Properties predicted by machine learning for known or invented materials (not first-principles results).

* Y3Ga5O12 garnet, N_O defect: ML-r2SCAN with HSE06 band edges (remark: further charges may be stable) (-1/0) CTL above the VBM 2.59 eV
* Nb3In deposited on CdTe(110): ML-r2SCAN with HSE06 band edges (remark: this method failed a lab check) electron injection barrier 0.09 eV
* crystalline TaZrN2 on an amorphous SiO2 substrate: ML-r2SCAN meta-GGA (remark: a learned potential made the glass) W_sep (unrelaxed) 0.64 J m⁻²
* Li3MnSbO6 (space group P1): ML-r2SCAN+U bulk modulus 104 GPa
* RbFeAs2S7 (space group C2): ML-r2SCAN+rVV10 enthalpy of formation -0.44 eV per atom
* ZrTiO4 (space group P2/c), (010) surface plane: ML-r2SCAN meta-GGA VBM depth below vacuum 8.08 eV
* silicon yttrium lanthanum zinc oxide glass (Y/(Si+Y+La+Zn) = 0.13, La/(Si+Y+La+Zn) = 0.05, Zn/(Si+Y+La+Zn) = 0.05): ML-r2SCAN meta-GGA (remark: a learned potential made the glass) static relative permittivity εr 6.44
* R-3m NaYS2(10-14)/P21/c As2Se3(010): ML-r2SCAN+rVV10 with HSE06 band edges valence-band offset (NaYS2 minus As2Se3) -0.29 eV
* Tl2CuVS4 (space group Fddd), Vac_Cu⁰ defect, Cu-rich: ML-r2SCAN+rVV10 formation enthalpy 1.58 eV
* Li2MnAlH6 (space group Fm-3m), (221) surface plane, from the bulk band edges: ML-HSE06 hybrid DFT VBM depth below vacuum 4.78 eV
* Hf2MgTiN (space group P4/mmm): ML-r2SCAN meta-GGA enthalpy of formation -0.73 eV per atom
* BiTa2S4 (space group R32), (10-12) surface plane: ML-r2SCAN+rVV10 work function 4.68 eV